Surrogate-model predictions for real and hypothetical materials (not simulated directly):

formula  space group  method  result
CaSc₂Al₇Ga₉Ir₃  R3̄, rhombohedral  ML-r2SCAN, quasi-harmonic to first order  direction-averaged linear expansion coefficient αL(300 K) computed with the r2SCAN functional 12 ×10⁻⁶ K⁻¹
nickel(II) selenite  Pbca, orthorhombic  ML-r2SCAN meta-GGA  mean linear CTE at 300 K 11 ×10⁻⁶ K⁻¹
Ta₅Ti₂Si₂SnRu₂  Pm, monoclinic  ML-r2SCAN, quasi-harmonic to first order  direction-averaged linear expansion coefficient αL(300 K) computed with the r2SCAN functional 7 ×10⁻⁶ K⁻¹
LiTi₃SbC₃  C2, monoclinic  ML-r2SCAN, quasi-harmonic to first order  direction-averaged linear expansion coefficient αL(300 K) computed with the r2SCAN functional 8 ×10⁻⁶ K⁻¹
Mn₁₉B₂C₉  P6₃mc, hexagonal  ML-r2SCAN, quasi-harmonic to first order  direction-averaged linear expansion coefficient αL(300 K) computed with the r2SCAN functional 9 ×10⁻⁶ K⁻¹
Ba₂NiZn  P6₃/mmc, hexagonal  ML-r2SCAN meta-GGA  mean linear CTE at 300 K 19 ×10⁻⁶ K⁻¹
Nb₆Si  R3̄m, rhombohedral  ML-r2SCAN, quasi-harmonic to first order  direction-averaged linear expansion coefficient αL(300 K) computed with the r2SCAN functional 7 ×10⁻⁶ K⁻¹
TiS6  P6/mmm  ML-r2SCAN+rVV10, quasi-harmonic to first order  direction-averaged linear expansion coefficient αL(300 K) computed with the r2SCAN functional 17 ×10⁻⁶ K⁻¹
BeCoGaO₄  P4₁22, tetragonal  ML-r2SCAN, quasi-harmonic to first order  direction-averaged linear expansion coefficient αL(300 K) computed with the r2SCAN functional 5 ×10⁻⁶ K⁻¹
Hf₃In₃Al₂  P6̄2m, hexagonal  ML-r2SCAN meta-GGA  mean linear CTE at 300 K 11 ×10⁻⁶ K⁻¹
Mn₄Co₂AlSi  R3̄m, rhombohedral  ML-r2SCAN meta-GGA  mean linear CTE at 300 K 13 ×10⁻⁶ K⁻¹
calcium gadolinium aluminum oxide  I4mm, tetragonal  ML-r2SCAN, quasi-harmonic to first order  direction-averaged linear expansion coefficient αL(300 K) computed with the r2SCAN functional 9 ×10⁻⁶ K⁻¹
Y6C3Cl5  C2/m  ML-r2SCAN, quasi-harmonic to first order  direction-averaged linear expansion coefficient αL(300 K) computed with the r2SCAN functional 12 ×10⁻⁶ K⁻¹
K3NaCrTeO3  C2/c  ML-r2SCAN meta-GGA  mean linear CTE at 300 K 24 ×10⁻⁶ K⁻¹
BaGa₂Bi₂  P3̄m1, trigonal  ML-r2SCAN+rVV10, quasi-harmonic to first order  direction-averaged linear expansion coefficient αL(300 K) computed with the r2SCAN functional 14 ×10⁻⁶ K⁻¹
Sr₄Sb₂O₉  P2₁/c, monoclinic  ML-r2SCAN, quasi-harmonic to first order  direction-averaged linear expansion coefficient αL(300 K) computed with the r2SCAN functional 9 ×10⁻⁶ K⁻¹
BaSrB₁₂O₁₂  Pm, monoclinic  ML-r2SCAN, quasi-harmonic to first order  direction-averaged linear expansion coefficient αL(300 K) computed with the r2SCAN functional 4 ×10⁻⁶ K⁻¹
Ru3ZnSbGe5  Immm  ML-r2SCAN, quasi-harmonic to first order  direction-averaged linear expansion coefficient αL(300 K) computed with the r2SCAN functional 10 ×10⁻⁶ K⁻¹
skutterudite iridium triantimonide  -  ML-r2SCAN meta-GGA  mean linear CTE at 300 K 7 ×10⁻⁶ K⁻¹
Ta₂WCu  P4/nmm, tetragonal  ML-r2SCAN meta-GGA  mean linear CTE at 300 K 7 ×10⁻⁶ K⁻¹
Ti₅Co₂Ru₈Ta₂Si₃  C2/m, monoclinic  ML-r2SCAN+rVV10, quasi-harmonic to first order  direction-averaged linear expansion coefficient αL(300 K) computed with the r2SCAN functional 6 ×10⁻⁶ K⁻¹
Al3Si  Pm-3m  ML-r2SCAN+rVV10, quasi-harmonic to first order  direction-averaged linear expansion coefficient αL(300 K) computed with the r2SCAN functional 23 ×10⁻⁶ K⁻¹
CuTa₄S₈  P6₃/mmc, hexagonal  ML-r2SCAN, quasi-harmonic to first order  direction-averaged linear expansion coefficient αL(300 K) computed with the r2SCAN functional 12 ×10⁻⁶ K⁻¹
K₆MgBr₈  Fm3̄m, cubic  ML-r2SCAN, quasi-harmonic to first order  direction-averaged linear expansion coefficient αL(300 K) computed with the r2SCAN functional 34 ×10⁻⁶ K⁻¹